Ni2Zn (Pnma), (210) surface | an ML model of the study of adsorption in HSE06 (starting from r2SCAN's structures) | ΔE_C* (HSE06): 2.24 eV
cubic Al1 As4 Ga3 (P4̄3m), Be_{Al}, in the growth limit that most favours this defect | ML-r2SCAN with HSE06 band edges (remark: further charges may be stable) | defect formation enthalpy with the Fermi energy at midgap: -0.08 eV
Zn2AuSbO6 (Cc) | ML-r2SCAN+rVV10 | predicted Eg: 1.62 eV
cubic CaI₂ (calcium diiodide) (Fm3̄m) | ML-r2SCAN | predicted Eg: 3.85 eV
orthorhombic Ga1 Hg2 N4 Ta1 (Pmn2₁) | ML-r2SCAN | G-modulus: 43.9 GPa
tetragonal Si₃Ge(112) [diamond structure (110)] with a cubic TlBr(110) overlayer | ML-r2SCAN+rVV10 (remark: this method failed a lab check) | ideal work of separation (W_sep): 0.84 J/m²
monoclinic C₈H₈F₂CoN₂S₂ (C2/c) | ML-r2SCAN+rVV10 | ΔEf: -0.27 eV atom⁻¹
La in contact with GaP(110) | ML-r2SCAN | γ_int: -3.15 J/m²
monoclinic Ac1 F6 Rh1 V1(101̄) (P2₁/c) | ML-r2SCAN | specific surface energy: 0.60 J/m²
Cr2Ni6Pd (C2/m) | ML-r2SCAN | G-modulus: 89 GPa
Rh(111) on baddeleyite-type ZrO₂(001) | ML-r2SCAN+rVV10 (remark: this method failed a lab check) | separation work: 1.62 J/m²
orthorhombic SrHfO₃(010) with a hexagonal MnSb(101̄0) overlayer | ML-r2SCAN+rVV10 (remark: this method failed a lab check) | ideal work of separation (W_sep): 0.63 J/m²
orthorhombic Er2 O4 Zn1 (Pnma) | ML-r2SCAN | optical dielectric constant: 3.74
amorphous Ga₃₂In₄₅Y₂₃ | ML-r2SCAN+rVV10 (remark: a learned potential made the glass) | elastic modulus: 57 GPa
junction between In₀.₃₁₂₅Ga₀.₆₈₇₅As₀.₂₅Sb₀.₇₅ and InP₁₋ₓSbₓ (x = 0.1875) grown on InP(001) | ML-HSE06 + spin-orbit coupling (remark: this method failed a lab check) | valence-band offset (In₀.₃₁₂₅Ga₀.₆₈₇₅As₀.₂₅Sb₀.₇₅ minus InP₀.₈₁₂₅Sb₀.₁₈₇₅): 0.72 eV
Mo₅Si₃ in contact with SiGe(001) | ML-r2SCAN | γ_int: 1.54 J/m²
GaSe monolayer supported on TaS₂ | ML-r2SCAN+rVV10 with HSE06 band edges (remark: this method failed a lab check) | electron injection barrier: 2.45 eV
tetragonal ZrCl₄ (zirconium chloride) (P4₂/m) | ML-r2SCAN | G-modulus: 6.6 GPa
monolayer Bi2Te3 on In(001) | ML-r2SCAN+rVV10 | unrelaxed interfacial cleavage energy: 0.42 J/m²
tetragonal Mg1 Pd2 Sc3 (P4/mmm) | ML-r2SCAN | plasma energy ħω_p: 4.56 eV
monoclinic La1 Ni3 P2(101) (C2/m) | ML-rev-vdW-DF2 | specific surface energy: 1.35 J/m²
orthorhombic Ga3 Ir1 La4 (Pmm2) | ML-r2SCAN | plasma energy ħω_p: 2.55 eV
cubic SrN₂O₆(111) with a cubic HoS(100) overlayer | ML-r2SCAN+rVV10 (remark: this method failed a lab check) | ideal work of separation (W_sep): 2.81 J/m²
monoclinic Ge1 Sc6 Se3 Sn2 (C2/m) | ML-r2SCAN+rVV10 | plasma energy ħω_p: 2.67 eV